aluminum antimonide–In0.375Al0.625As0.5625P0.4375 heterointerface, pseudomorphic on GaSb(001)
functional: ML-HSE06 + SOC
remark: this method failed a lab check
valence band offset of the first layer with respect to the second layer: 0.40 eV

ZnS0.3125Se0.6875/Ge on GaAs(110)
functional: ML-HSE06 + SOC
remark: this method failed a lab check
valence band offset of the first layer with respect to the second layer: -1.68 eV

gallium arsenide–Zn0.125Cd0.4375Mg0.4375S heterointerface, pseudomorphic on GaAs(001)
functional: ML-HSE06 + SOC
remark: this method failed a lab check
valence band offset of the first layer with respect to the second layer: 1.88 eV

In0.5Ga0.5As/InAs0.6875P0.3125 on GaSb(001)
functional: ML-HSE06 + SOC
remark: this method failed a lab check
valence band offset of the first layer with respect to the second layer: 0.23 eV

Al0.5Ga0.5As0.625Sb0.375/In0.0625Al0.9375As on In0.3125Ga0.6875As(001)
functional: ML-HSE06 + SOC
remark: this method failed a lab check
valence band offset of the first layer with respect to the second layer: 0.66 eV

ZnO/In0.125Al0.875N on GaN(10−10)
functional: ML-HSE06 + SOC
remark: this method failed a lab check
valence band offset of the first layer with respect to the second layer: 0.49 eV

zinc selenide–GaAsSb (Sb fraction 0.25) heterointerface, pseudomorphic on ZnSe(110)
functional: ML-HSE06 + SOC
remark: this method failed a lab check
valence band offset of the first layer with respect to the second layer: -1.38 eV

In0.125Ga0.875N/Al0.0625Ga0.9375N on In0.0625Al0.9375N(10−10)
functional: ML-HSE06 + SOC
remark: this method failed a lab check
valence band offset of the first layer with respect to the second layer: 0.24 eV

In0.375Ga0.625As0.5625Sb0.4375–gallium antimonide heterointerface, pseudomorphic on InAs0.8125P0.1875(001)
functional: ML-HSE06 + SOC
remark: this method failed a lab check
valence band offset of the first layer with respect to the second layer: -0.28 eV

Hg0.5Mg0.5S0.5625Se0.4375–GaAsSb (Sb fraction 0.75) heterointerface, pseudomorphic on GaSb(001)
functional: ML-HSE06 + SOC
remark: this method failed a lab check
valence band offset of the first layer with respect to the second layer: -1.44 eV

InGaAs (In fraction 0.6875)–GaAsSb (Sb fraction 0.25) heterointerface, pseudomorphic on InP(001)
functional: ML-HSE06 + SOC
remark: this method failed a lab check
valence band offset of the first layer with respect to the second layer: -0.25 eV

indium nitride–MgZnO (Mg fraction 0.125) heterointerface, pseudomorphic on AlN(0001)
functional: ML-HSE06 + SOC
remark: this method failed a lab check
valence band offset of the first layer with respect to the second layer: 0.84 eV

In0.3125Al0.5Ga0.1875P/AlSb on InP(001)
functional: ML-HSE06 + SOC
remark: this method failed a lab check
valence band offset of the first layer with respect to the second layer: -0.89 eV

gallium arsenide–GaAsSb (Sb fraction 0.6875) heterointerface, pseudomorphic on GaAs(001)
functional: ML-HSE06 + SOC
remark: this method failed a lab check
valence band offset of the first layer with respect to the second layer: -0.86 eV

GeSn (Sn fraction 0.09375)–SiGe (Ge fraction 0.59375) heterointerface, pseudomorphic on Si0.75Ge0.25(110)
functional: ML-HSE06 + SOC
remark: this method failed a lab check
valence band offset of the first layer with respect to the second layer: 0.66 eV

In0.1875Al0.6875Ga0.125N–InGaN (In fraction 0.25) heterointerface, pseudomorphic on AlN(0001)
functional: ML-HSE06 + SOC
remark: this method failed a lab check
valence band offset of the first layer with respect to the second layer: -0.59 eV

GaAs0.375Sb0.625/In0.25Al0.75As on AlAs0.4375P0.5625(001)
functional: ML-HSE06 + SOC
remark: this method failed a lab check
valence band offset of the first layer with respect to the second layer: 1.17 eV

SiGe (Ge fraction 0.78125)–SiSn (Sn fraction 0.03125) heterointerface, pseudomorphic on GaAs0.4375P0.5625(110)
functional: ML-HSE06 + SOC
remark: this method failed a lab check
valence band offset of the first layer with respect to the second layer: 0.58 eV

In0.5Al0.0625Ga0.4375As–AlPSb (Sb fraction 0.5625) heterointerface, pseudomorphic on In0.875Al0.125P(001)
functional: ML-HSE06 + SOC
remark: this method failed a lab check
valence band offset of the first layer with respect to the second layer: 0.02 eV

In0.5625Ga0.4375P/In0.4375Ga0.5625As on InP(001)
functional: ML-HSE06 + SOC
remark: this method failed a lab check
valence band offset of the first layer with respect to the second layer: -0.29 eV

InGaAs (In fraction 0.3125)–gallium arsenide heterointerface, pseudomorphic on GaP(110)
functional: ML-HSE06 + SOC
remark: this method failed a lab check
valence band offset of the first layer with respect to the second layer: 0.18 eV

In0.1875Al0.125Ga0.6875P–ZnCdSe (Zn fraction 0.5625) heterointerface, pseudomorphic on Al0.9375Ga0.0625P(110)
functional: ML-HSE06 + SOC
remark: this method failed a lab check
valence band offset of the first layer with respect to the second layer: 0.08 eV

indium arsenide–Al0.4375Ga0.5625As0.75Sb0.25 heterointerface, pseudomorphic on In0.25Al0.75As(001)
functional: ML-HSE06 + SOC
remark: this method failed a lab check
valence band offset of the first layer with respect to the second layer: 0.18 eV

ZnCdTe (Zn fraction 0.8125)–Hg0.0625Cd0.9375Se0.875Te0.125 heterointerface, pseudomorphic on ZnTe(001)
functional: ML-HSE06 + SOC
remark: this method failed a lab check
valence band offset of the first layer with respect to the second layer: 0.56 eV